Predictions of a model fitted to DFT (not first-principles results):

Calculations on the point defect V_H^{×} in monoclinic C13H9CdNO4 (C2/c) (H-rich limit) with ML-r²SCAN yield a formation energy of 2.30 eV. With ML-r2SCAN+rVV10, we obtain for the point defect V_Sb^{×} in rhombohedral ordered Al0.2Ga0.8Sb (R3m) (Sb-rich limit) a formation energy of 3.05 eV. With ML-r²SCAN, we obtain for the point defect V_C^{×} in monoclinic W5GaC6 (tungsten gallium carbide) (C2/m) (C-rich limit) a formation energy of -0.03 eV. Calculations on a neutral Zn vacancy in CdZn4Te4Se (Imm2) (Zn-rich) with ML-r2SCAN+rVV10 yield a formation energy of 2.72 eV. With ML-r²SCAN, we obtain for the point defect V_Ti^{×} in triclinic Pb3TiO5 (lead titanium oxide) (P1) (Ti-rich limit) a formation energy of 11.58 eV. Calculations on a neutral P vacancy in In3AlP4 (I-42m) (P-rich) with ML-r²SCAN yield a formation energy of 3.34 eV. With ML-r²SCAN, we obtain for the point defect V_Nb^{×} in orthorhombic NbB (niobium boride) (Cmcm) (Nb-rich limit) a formation energy of 4.89 eV. Calculations on the point defect V_N^{×} in monoclinic Y2AlN3 (yttrium aluminum nitride) (C2/c) (N-rich limit) with ML-r²SCAN yield a formation energy of 4.07 eV. With ML-r²SCAN, we obtain for the point defect V_Nb^{×} in trigonal intermetallic ZrTa2Nb3 (P-3m1) (Nb-rich limit) a formation energy of 2.45 eV. Calculations on the point defect V_In^{×} in orthorhombic intermetallic LaInCu2 (Cmcm) (In-rich limit) with ML-r²SCAN yield a formation energy of 1.85 eV. Calculations on the point defect V_Ce^{×} in orthorhombic Ce2Zn4AgRuN3 (Pmmm) (Ce-rich limit) with ML-r²SCAN yield a formation energy of 4.59 eV. With ML-r²SCAN, we obtain for the point defect V_P^{×} in tetragonal Os5In2P (osmium indium phosphide) (I4/mcm) (P-rich limit) a formation energy of 2.20 eV. With ML-r²SCAN, we obtain for the point defect V_Hf^{×} in tetragonal intermetallic HfZr2Pd (P4/nmm) (Hf-rich limit) a formation energy of 2.73 eV. Calculations on the point defect V_O^{×} in cubic ordered Mg0.75Hg0.25O (Pm-3m) (O-rich limit) with ML-r²SCAN yield a formation energy of 2.27 eV. Calculations on a neutral Ni vacancy in BaNi8As4 (I4/m) (Ni-rich) with ML-r²SCAN yield a formation energy of 0.33 eV. Calculations on a neutral Si vacancy in ZrSi7 (Cmcm) (Si-rich) with ML-r²SCAN yield a formation energy of 1.64 eV. With ML-r²SCAN, we obtain for the point defect V_Zn^{×} in tetragonal Gd3Ni2Si2Zn3 (I4/mmm) (Zn-rich limit) a formation energy of 1.48 eV. Calculations on the point defect V_Mg^{×} in trigonal intermetallic Pd4Rh3Mg2 (P-3m1) (Mg-rich limit) with ML-r²SCAN yield a formation energy of 3.11 eV. Calculations on the point defect V_O^{×} in triclinic Hf10SnO21 (hafnium tin oxide) (P-1) (O-rich limit) with ML-r²SCAN yield a formation energy of 5.74 eV. With ML-r²SCAN, we obtain for the point defect V_La^{×} in orthorhombic intermetallic KLa2Au3 (Cmcm) (La-rich limit) a formation energy of 2.22 eV. With ML-r²SCAN, we obtain for the point defect V_Se^{×} in triclinic Rb2GeSe3 (P-1) (Se-rich limit) a formation energy of 1.39 eV. Calculations on the point defect V_Pd^{×} in tetragonal CaYPd5P2 (calcium yttrium palladium phosphide) (P4/mmm) (Pd-rich limit) with ML-LDA yield a formation energy of 1.03 eV. Calculations on the point defect V_Al^{×} in orthorhombic Sr3AlN3 (strontium aluminum nitride) (Cmce) (Al-rich limit) with ML-r2SCAN+rVV10 yield a formation energy of 6.29 eV. With ML-r2SCAN+U, we obtain for the point defect V_Rb^{×} in tetragonal Rb2AmP4O12 (I-4) (Rb-rich limit) a formation energy of 2.13 eV.